Values estimated by a neural network for known or invented materials

Q: What does ML-r2SCAN+rVV10 give for Ga (010) bonded to PbF₂ (110) (remark: this method failed a lab check)?
A: The work of interfacial separation per unit area is 0.5 J/m2.

Q: What does ML-r2SCAN give for NiIr₂VYGe₂ [P4/nmm]?
A: The K_0 is 177 GPa.

Q: What does ML-r2SCAN give for the (101) facet of V₅Ge₄ [Pnma]?
A: The surface energy is 1.4 J/m2.

Q: What does ML-r2SCAN give for Sr₂In₈Ga₁₁Ir₂Ru₄ [R3̄m]?
A: The formation energy is -0.4 eV per atom.

Task: estimate the ML-r2SCAN+U result for BaCo(SeO₃)₂ [Pnma].
Answer: K_0 54 GPa

Task: estimate the ML-r2SCAN+rVV10 with HSE06 band edges result for Rb on Sn's site in Rb6Sn2S7 [P212121] (in the growth that favours it most) (remark: further charges may be stable).
Answer: midgap formation energy 2.1 eV

Q: What does ML-r2SCAN+rVV10 with HSE06 band edges give for the HfTe₂/1L-SnSe junction (remark: this method failed a lab check)?
A: The Φ_Bn is 1.4 eV.

Task: estimate the ML-r2SCAN result for the (001) facet of K₃SrPu₂O₉ [Cm].
Answer: surface energy 0.5 J/m2

Task: estimate the ML-r2SCAN result for an isolated Hf solute atom in Ir [Fm3̄m].
Answer: dissolution energy from the elemental solute -2.5 eV

Q: What does ML-r2SCAN give for the (111) surface of FeCo6Si [Fm-3m]?
A: The surface energy is 2.1 J/m2.

Q: What does ML-RPBE give for the (111) surface of Y4Cu2Ga5 [Pbam]?
A: The RPBE-calculated adsorption energy E_ads for CH₃ is 0.3 eV.

Task: estimate the ML-r2SCAN result for amorphous Fe₆₂P₂₄Ta₁₄ alloy (remark: a learned potential made the glass).
Answer: energy of formation -0.2 eV per atom

Task: estimate the ML-HSE06 result for an O interstitial (Oᵢ) in AlVO₄ [P3₁21] (remark: further charges may be stable).
Answer: (+/0) level relative to the valence band maximum 1.3 eV

Q: What does ML-r2SCAN+rVV10 give for ε-GaSe (0001)/hexagonal CdSe (101̄0), fit 2 (remark: this method failed a lab check)?
A: The interface separation energy is 0.2 J/m2.

Task: estimate the ML-r2SCAN+rVV10 result for the (010) surface of Bi2NBr2F [Ibam].
Answer: VBM depth below vacuum 6.8 eV

Q: What does ML-r2SCAN give for Sr₅Pt₁₉ [R3̄m]?
A: The formation energy is -0.7 eV per atom.